Estimates, from a fitted model

Columns: ML-estimated highest Γ-point phonon frequency [wavenumbers]; ML-estimated Debye θ [K]
Rb2Zn5P4: 318 299
RbRhC₂: 1869 217
RbAgB2 (P4/mmm): 1454 225
KYbHg₃TeSe₄: 211 136
TaMnS₃: 383 261
B₄C₀.₉₅In₀.₀₅: 1613 1356
BaGaSnH: 1000 270
Ba₀.₉Mg₀.₁Fe₂S₂.₅₃Se₀.₄₆: 428 247
Li₂InGaSe₄: 358 243
RbCoC₂: 1724 241
K4Fe2S5: 400 229
Ba₂ZnCrO₆: 800 348
K₂IrNi₂: 335 167
Ta₄Pd₃Te₁₄.₄Se₁.₆: 224 166
MnTe₂I: 197 146
CdAg₂Br₄: 167 112
NdNiGe: 237 260
In₂Se₀.₁₅S₂.₈₅: 359 241
Zn₂P: 307 326
AgHgSeBr: 235 108
Hg₀.₃Zn₀.₇S: 347 259
Ti₀.₉Zr₀.₁C (Fm-3m): 662 884
CaGa₂H₈: 1989 320
TmSCl: 316 215